# Values estimated by a neural network for known or invented materials

Within ML-r²SCAN, quasi-harmonic to first order, InSn2Te (Cmcm) is found to have a r2SCAN-calculated average linear thermal expansivity at T = 300 K of 19.0 ppm/°C.
Within ML-r²SCAN, AlCd2Nb8O18Pd2 (P6/m) is found to have an orientation-averaged linear expansion coefficient α(300 K) of 5.5 ppm/°C.
Ta3B2 (P4/mbm) was studied in ML-r²SCAN, where its orientation-averaged linear expansion coefficient α(300 K) equals 4.9 ppm/°C.
Ca2In9Sn (P4/mmm) was studied in ML-r²SCAN, quasi-harmonic to first order, where its r2SCAN-calculated average linear thermal expansivity at T = 300 K equals 22.8 ppm/°C.
LiNdTi2O6 (Pmc21) was studied in ML-r²SCAN, where its orientation-averaged linear expansion coefficient α(300 K) equals 10.4 ppm/°C.
Zn5In6Ga4S12O8 (P1) was studied in ML-r²SCAN, quasi-harmonic to first order, where its r2SCAN-calculated average linear thermal expansivity at T = 300 K equals 5.4 ppm/°C.
KLa2PSeTe (P-3m1) was studied in ML-r²SCAN, where its orientation-averaged linear expansion coefficient α(300 K) equals 14.0 ppm/°C.
Within ML-r²SCAN+rVV10, As12Ga10Mg3 (Cm) is found to have an orientation-averaged linear expansion coefficient α(300 K) of 6.0 ppm/°C.
Within ML-r²SCAN, quasi-harmonic to first order, N4PbSr4 (P-1) is found to have a r2SCAN-calculated average linear thermal expansivity at T = 300 K of 10.8 ppm/°C.
Within ML-r²SCAN, quasi-harmonic to first order, GaBi2O6 (Pnnm) is found to have a r2SCAN-calculated average linear thermal expansivity at T = 300 K of 7.8 ppm/°C.
Within ML-r²SCAN+rVV10, quasi-harmonic to first order, CsIn3P2Se2 (P-4m2) is found to have a r2SCAN-calculated average linear thermal expansivity at T = 300 K of 7.9 ppm/°C.
Within ML-r²SCAN, ordered CdSe0.8S0.2 (R3m) is found to have an orientation-averaged linear expansion coefficient α(300 K) of 4.3 ppm/°C.
Cu3La (P21/m) was studied in ML-r²SCAN, where its orientation-averaged linear expansion coefficient α(300 K) equals 15.5 ppm/°C.
AlN3Ti4 (P63/mmc) was studied in ML-r²SCAN, quasi-harmonic to first order, where its r2SCAN-calculated average linear thermal expansivity at T = 300 K equals 7.1 ppm/°C.
Within ML-r²SCAN, BaS2 (barium disulfide) (I4/mmm) is found to have an orientation-averaged linear expansion coefficient α(300 K) of 20.1 ppm/°C.
Cr2O12Pd2SnZr (P42nm) was studied in ML-r²SCAN, quasi-harmonic to first order, where its r2SCAN-calculated average linear thermal expansivity at T = 300 K equals 5.1 ppm/°C.
Within ML-r²SCAN, S2Se10V7 (P31m) is found to have an orientation-averaged linear expansion coefficient α(300 K) of 12.4 ppm/°C.
CoIr4 (R-3m) was studied in ML-r²SCAN, where its orientation-averaged linear expansion coefficient α(300 K) equals 7.3 ppm/°C.
Within ML-r²SCAN, C14In2La3Pa9 (P21/m) is found to have an orientation-averaged linear expansion coefficient α(300 K) of 7.4 ppm/°C.
Within ML-r²SCAN, CIn (Pm-3m) is found to have an orientation-averaged linear expansion coefficient α(300 K) of 12.9 ppm/°C.
Al2SiTe (I-42d) was studied in ML-r²SCAN, quasi-harmonic to first order, where its r2SCAN-calculated average linear thermal expansivity at T = 300 K equals 5.6 ppm/°C.
Ba2Cu7Ge3 (P3m1) was studied in ML-r²SCAN, quasi-harmonic to first order, where its r2SCAN-calculated average linear thermal expansivity at T = 300 K equals 17.5 ppm/°C.
Within ML-r²SCAN, quasi-harmonic to first order, CdSe (P6422) is found to have a r2SCAN-calculated average linear thermal expansivity at T = 300 K of 9.5 ppm/°C.
Within ML-r²SCAN, quasi-harmonic to first order, Ta2O2N3 (R-3m) is found to have a r2SCAN-calculated average linear thermal expansivity at T = 300 K of 4.5 ppm/°C.